Machine-learning estimates, not calculations

crystal & space group & system & theory & remark & result \\
\hline
Cu2O & Pn-3m & migration of interstitial Co, cuprite, charge 0 & ML-estimated HSE06 & - & long-range migration barrier 0.5 eV \\
4H-SiC & - & Ge_Si-Sb_Si pair & ML-predicted HSE06 & - & binding energy evaluated at the valence band's top -0.07 eV \\
SiGe, ordered as zinc blende (the real alloy is random) & - & complex of Fe substituting for Si and one H atom in an interstitial position at nearest-neighbour separation & surrogate HSE06 & - & binding energy at E_F = the valence band's top 0.44 eV \\
BN & F-43m & Se in place of one N atom beside substitutional S on the N sublattice & ML-estimated HSE06 & - & binding energy at E_F = the valence band's top -0.97 eV \\
rock salt NZr & Fm-3m & vacancy-mediated vanadium diffusion on the Zr sublattice & ML-r2SCAN & - & migration barrier 3.84 eV \\
hexagonal GaN & - & C atom occupying a N site next to an O atom at an interstitial site & ML-HSE06 & - & complex binding energy, C_N(+1) + O_i(+1) + h⁺ → C_N–O_i(+3) 2.72 eV \\
monoclinic Ga2O3 & - & Sr-on-Ga substitution as a nearest neighbour of an extra H atom between lattice sites & surrogate HSE06 & shallow levels aren't counted & transition level above valence band (+1/0) 0.61 eV \\
HfZrO4 & Pc & first-neighbour pair formed by one Ca atom in place of a host Hf atom and the B_Zr substitutional defect, an ordered alloy & ML-HSE06 & - & binding energy at E_F = the conduction band's bottom -0.32 eV \\
monoclinic ZrO2 & - & substitutional P on the O site and the O interstitial side by side & surrogate HSE06 & shallow levels aren't counted & transition level for +5/+3 relative to the VBM 1.7 eV \\
theta-Al2O3 & - & Cd_Al-Si_Al complex & estimated HSE06 & - & binding energy (positive if they attract) (between neutral defects) 5.95 eV \\
polar orthorhombic HfO2 & - & carbon in place of one oxygen atom paired with substitutional manganese on the hafnium sublattice & surrogate HSE06 & - & pair binding energy (C_O(-2) + Mn_Hf(-3) → C_O–Mn_Hf(-5)) -1.02 eV \\
rock-salt MgO & - & Zr-on-Mg substitution and Al on the Mg sublattice on neighbouring sites & ML-HSE06 & - & binding energy associated with Al_Mg(+1) + Zr_Mg(0) + e⁻ → Al_Mg–Zr_Mg(0) 0.38 eV \\
alpha-quartz SiO2 & P3221 & nearest-neighbor pair of P in place of one Si atom and substitutional Cd on the Si sublattice & ML-estimated HSE06 & shallow levels aren't counted & CBM-referenced depth of ε(0/-1) 5.74 eV \\
ZnTe & F-43m & Ag in interstitial configuration in charge state +2, zinc-blende & ML-estimated r2SCAN & - & rate-limiting migration barrier 0.47 eV \\
zinc-blende InP & - & Lu on In's site next to interstitial H & estimated HSE06 & - & charge-conserving binding energy for Lu_In(0) + H_i(-1) → Lu_In–H_i(-1) 0.25 eV \\
2H-MoS2 & P63/mmc & one Zr atom in place of a host Mo atom and the Li_i defect on neighbouring sites & estimated HSE06 & - & neutral complex dissociation energy 2.26 eV \\